Machine-learning estimates for materials that may not exist (not calculations)

Task: estimate the ML-r2SCAN meta-GGA result for Hf in dilute solid solution in rhenium [No. 194].
Answer: heat of solution with respect to the pure elemental solute 0.28 eV

Q: What does ML-r2SCAN+rVV10 give for the (101) surface of K2BiNpS4 [P2/m] (from the bulk band edges)?
A: The IP is 3.51 eV.

Q: What does ML-r2SCAN meta-GGA give for CaNi3Ga2 [No. 146]?
A: The intrinsic resistivity at 300 K is 27.8 uOhm cm.

Task: estimate the ML-r2SCAN meta-GGA result for a (001)-oriented FeCoB surface [No. 51].
Answer: surface energy per unit area 2.87 J m⁻²

Task: estimate the ML-r2SCAN+rVV10 result for a-Al0.67Ba0.33O0.938N0.265 (remark: a learned potential made the glass).
Answer: modulus of elasticity 87 GPa

Q: What does ML-r2SCAN+rVV10 with HSE06 band edges give for a Sb2Te3 (0001) [R-3m]/Ca2V2O7 (101) [P-1] stack?
A: The E_v(Sb2Te3) - E_v(Ca2V2O7) is 2.75 eV.

Task: estimate the ML-r2SCAN meta-GGA result for a (121)-oriented dimolybdenum boride surface [No. 87].
Answer: work function φ 4.51 eV

Task: estimate the ML-r2SCAN meta-GGA result for Li13La4Mg3Co10O32 [No. 157].
Answer: static k value 18.2

Q: What does ML-r2SCAN meta-GGA give for Ag5Al [No. 65]?
A: The G-modulus is 27.8 GPa.

Q: What does ML-r2SCAN+rVV10 give for Ta (110) on Y2SiO5 (−111) (remark: this method failed a lab check)?
A: The ideal work of separation is 1.61 J m⁻².

Task: estimate the ML-HSE06 + spin-orbit coupling result for the Hg0.25Zn0.25Mg0.5S/AlxGa1−xP (x = 0.9375) heterojunction, coherently strained to (001)-oriented GaAs (remark: this method failed a lab check).
Answer: E_c(Al0.9375Ga0.0625P) - E_c(Hg0.25Zn0.25Mg0.5S) 0.11 eV

Task: estimate the ML-RPBE result for a (001)-oriented YNiO2 surface [No. 123].
Answer: RPBE-calculated hydrogen adsorption energy ΔE_H* -0.40 eV

Task: estimate the ML-r2SCAN meta-GGA result for amorphous 59.6SnO2·25.2In2O3·7.3Ga2O3·7.9WO3 (remark: a learned potential made the glass).
Answer: zero-frequency dielectric constant 15.3

Q: What does ML-r2SCAN meta-GGA give for BaCu4Te3 [No. 63]?
A: The effective hole mass is 0.36 m0.

Q: What does ML-HSE06 + spin-orbit coupling give for In0.375Ga0.625As0.6875Sb0.3125/In0.6875Ga0.3125As on GaSb(001) (remark: this method failed a lab check)?
A: The E_c(In0.6875Ga0.3125As) - E_c(In0.375Ga0.625As0.6875Sb0.3125) is -0.19 eV.

Q: What does an ML model of a dielectric-dependent hybrid + spin-orbit coupling give for the β-Al0.25In0.5Ga1.25O3/β-(AlxIn1−x)2O3 (x = 0.75) heterojunction, coherently strained to (−201)-oriented β-Al0.25Ga1.75O3 (remark: this method failed a lab check)?
A: The E_c(β-Al1.5In0.5O3) - E_c(β-Al0.25In0.5Ga1.25O3) is 1.04 eV.